Estimated by a model fitted to DFT

## Ta₅B₆(010) [Cmmm] on a Ni₂Si(101) [Pnma] substrate
estimated r²SCAN+rVV10 results
work of separation: 5.32 J/m²

## Al(111) [Fm-3m] on a La(0001) [P6₃/mmc] substrate
estimated r²SCAN+rVV10 results
work of separation: 2.19 J/m²

## RuSb₂(110) [Pnnm] on a CuInTe₂(110) [I-42d] substrate
estimated r²SCAN+rVV10 results
work of separation: 0.59 J/m²

## Pnma PtSi(101) on I-42d MgGeP2(110)
estimated r²SCAN+rVV10 results
remark: this method failed a lab check: work of separation
work of separation: 1.85 J/m²

## TlCl(100) [Pm-3m] on a MoO₃(100) [Pnma] substrate
estimated r²SCAN+rVV10 results
work of separation: 0.25 J/m²

## YB₂(10-11) [P6/mmm] on a TlAgTe(100) [Pnma] substrate
estimated r²SCAN+rVV10 results
remark: this method failed a lab check: work of separation
work of separation: 1.38 J/m²

## R3m RbIO3(11-20) on P42/nmc HgI2(001)
estimated r²SCAN+rVV10 results
work of separation: 0.22 J/m²

## Y(0001) on HfSi₂(111)
estimated r²SCAN+rVV10 results
remark: this method has passed no lab check, and failed one on pairs that react
work of separation: 3.17 J/m²

## Ir(111) on MgCO₃(10−14)
estimated r²SCAN+rVV10 results
remark: this method failed a lab check: a work of adhesion's change between two substrates
work of separation: 0.59 J/m²

## Mo₅Si₃(100) [I4/mcm] on a Ni₃Ge(100) [Pm-3m] substrate
estimated r²SCAN+rVV10 results
work of separation: 5.45 J/m²

## Cd(0001) [P6₃/mmc] on a PdCoO₂(0001) [R-3m] substrate
estimated r²SCAN+rVV10 results
work of separation: 3.24 J/m²

## Pb(111) on V₂C(110)
estimated r²SCAN+rVV10 results
remark: this method has passed no lab check, and failed one on pairs that react
work of separation: 2.24 J/m²

## Pm-3n V3Sn(111) on Fm-3m K2PdCl6(111)
estimated r²SCAN+rVV10 results
remark: this method failed a lab check: work of separation
work of separation: 2.25 J/m²

## LuIr₂(110) [Fd-3m] on an AgCl(110) [Fm-3m] substrate
estimated r²SCAN+rVV10 results
remark: this method failed a lab check: work of separation
work of separation: 2.22 J/m²

## WC(10-11) [P-6m2] on a BaPdS₂(110) [Cmcm] substrate
estimated r²SCAN+rVV10 results
remark: this method failed a lab check: work of separation
work of separation: 1.98 J/m²

## P63/mcm Hf5Ge3(10-10) on Pm-3m PrMg(100)
estimated r²SCAN+rVV10 results
work of separation: 2.48 J/m²

## BeS(100) [F-43m] on a K₂SnCl₆(100) [Fm-3m] substrate
estimated r²SCAN+rVV10 results
work of separation: 0.52 J/m²

## Ba₃V₂O₈(01-12) [R-3m] on a Mg₂Si(110) [Fm-3m] substrate
estimated r²SCAN+rVV10 results
work of separation: 0.78 J/m²

## R-3m KHoS2(10-14) on P63/mmc AgAlO2(10-10)
estimated r²SCAN+rVV10 results
work of separation: 0.77 J/m²

## P42/mnm Ti2N(110) on Pm-3n Mo3Ge(111)
estimated r²SCAN+rVV10 results
work of separation: 4.72 J/m²

## Ta(100) [Im-3m] on a Mo₂N(001) [I4₁/amd] substrate
estimated r²SCAN+rVV10 results
work of separation: 4.12 J/m²

## ScB₂(10-11) [P6/mmm] on a CdF₂(110) [Fm-3m] substrate
estimated r²SCAN+rVV10 results
remark: this method failed a lab check: work of separation
work of separation: 2.08 J/m²

## Na(110) on Mo₂N(101)
estimated r²SCAN+rVV10 results
remark: this method has passed no lab check, and failed one on pairs that react
work of separation: 1.48 J/m²

## P-6m2 MoP(10-11) on P4/nmm NaMgAs(101)
estimated r²SCAN+rVV10 results
remark: this method failed a lab check: work of separation
work of separation: 1.42 J/m²